Machine-learning estimates, not calculations

wurtzite GaN (P6₃mc, hexagonal), nearest-neighbor Zr_Ga–Kᵢ pair by ML-estimated HSE06 -> pairing energy (energy cost of separating the pair) for (Zr_Ga-Kᵢ)× formed from Zr_Ga• + Kᵢ• + 2 e⁻ -0.34 eV
Hf1 O2 (Pca2₁, orthorhombic), nearest-neighbor I_O–W_Hf pair by ML-estimated HSE06 (remark: shallow levels aren't counted) -> charge-state transition level (-/2-) referenced to the VBM 4.77 eV
4H-SiC, nearest-neighbor B_C–Sc_C pair by ML-predicted HSE06 -> pairing energy (energy cost of separating the pair) for (B_C-Sc_C)•• formed from B_C× + Sc_C•• 1.34 eV
zinc-blende GaAs, nearest-neighbor Al_Ga–Mn_Ga pair by surrogate HSE06 -> pairing energy (energy cost of separating the pair) for neutral defects 0.05 eV
beta-Ga₂O₃, nearest-neighbor Ca_Ga–Mnᵢ pair by estimated HSE06 (remark: shallow levels aren't counted) -> charge-state transition level (0/-) referenced to the VBM 3.98 eV
h-BN (P63/mmc), Se on N's site next to Y on B's site by ML-estimated HSE06 -> pairing energy (energy cost of separating the pair) for neutral defects 1.64 eV
InP (F-43m), N migration by the interstitial mechanism, zinc-blende, charge -3 by ML-estimated r²SCAN -> migration barrier 1.65 eV
2H-MoS2 (P63/mmc), Nb on Mo's site next to interstitial Cl by ML-estimated HSE06 (remark: shallow levels aren't counted) -> charge-state transition level (0/-) referenced to the VBM 1.28 eV
ordered Hf₀.₅Zr₀.₅O₂ (Pc, monoclinic), nearest-neighbor Al_Hf–Fe_Zr pair, an ordered alloy by ML-HSE06 (remark: shallow levels aren't counted) -> charge-state transition level (0/-) referenced to the VBM 1.23 eV
BAs (F-43m), Cd migration by the vacancy mechanism, zinc-blende, on B's site, paired with a vacancy of B, charge -2 by surrogate r²SCAN -> migration barrier 3.6 eV
diamond cubic Si, nearest-neighbor Kᵢ–Nᵢ pair by surrogate HSE06 -> pairing energy (energy cost of separating the pair) for (Kᵢ-Nᵢ)•• formed from Kᵢ• + Nᵢ• 0.27 eV
m-ZrO₂, nearest-neighbor Cu_Zr–P_O pair by estimated HSE06 -> pairing energy (energy cost of separating the pair) for (Cu_Zr-P_O)••• formed from Cu_Zr′′ + P_O••••• 4.43 eV
bixbyite In₂O₃, nearest-neighbor Be_In–Beᵢ pair by ML-HSE06 (remark: shallow levels aren't counted) -> charge-state transition level (2+/+) referenced to the VBM 0.27 eV
GaSb-I, nearest-neighbor Clᵢ–Liᵢ pair by ML-estimated HSE06 -> pairing energy (energy cost of separating the pair) for neutral defects 0.9 eV
zinc-blende AlAs (F4̄3m, cubic), nearest-neighbor Ti_Al–Asᵢ pair by estimated HSE06 -> pairing energy (energy cost of separating the pair) for (Ti_Al-Asᵢ)•• formed from Ti_Al• + Asᵢ• 0.19 eV
rhombohedral YOF, interstitial Te (Teᵢ) diffusion, q=-2 by estimated r²SCAN -> migration barrier 1.69 eV
rock-salt MgO, interstitial Sr (Srᵢ) diffusion, q=+2 by surrogate r²SCAN -> migration barrier 1.9 eV
beta-Si3N4 (P63/m), Sr on Si's site next to interstitial H by ML-predicted HSE06 -> pairing energy (energy cost of separating the pair) for neutral defects 4.33 eV
alpha-quartz SiO2 (P3221), Ca on Si's site next to interstitial F by ML-estimated HSE06 (remark: shallow levels aren't counted) -> charge-state transition level (2+/+) referenced to the VBM 0.27 eV
alpha-quartz GeO2 (P3121), Ca on Ge's site next to Zn on Ge's site by ML-estimated HSE06 (remark: shallow levels aren't counted) -> charge-state transition level (2-/3-) referenced to the VBM 3.85 eV
theta-Al₂O₃, nearest-neighbor Clᵢ–Fᵢ pair by ML-HSE06 -> pairing energy (energy cost of separating the pair) for Fermi level at the conduction band minimum 0.18 eV
Au (Fm-3m), Mo migration by the vacancy mechanism, fcc, on Au's site, paired with a vacancy of Au by ML-estimated r²SCAN -> migration barrier 1.03 eV
cubic Y2O3 (Ia-3), B on Y's site next to Y on O's site by estimated HSE06 (remark: shallow levels aren't counted) -> charge-state transition level (5+/3+) referenced to the VBM 2.16 eV
hexagonal La2O3 (P-3m1), O on La's site next to interstitial Be by ML-estimated HSE06 -> pairing energy (energy cost of separating the pair) for (O_La-Beᵢ)′′′′′ formed from O_La′′′′′ + Beᵢ× 1.64 eV
2H-WS2 (P63/mmc), Nb on W's site next to Si on W's site by surrogate HSE06 -> pairing energy (energy cost of separating the pair) for (Nb_W-Si_W)′′′ formed from Nb_W′ + Si_W′′ -1.04 eV
zinc-blende ZnSe (F-43m), Hf on Zn's site next to a vacancy of Zn by surrogate HSE06 (remark: shallow levels aren't counted) -> charge-state transition level (2+/+) referenced to the VBM 0.03 eV
wurtzite ZnO (P6₃mc, hexagonal), nearest-neighbor Hf_Zn–Y_Zn pair by ML-HSE06 -> pairing energy (energy cost of separating the pair) for (Hf_Zn-Y_Zn)••• formed from Hf_Zn•• + Y_Zn• -0.83 eV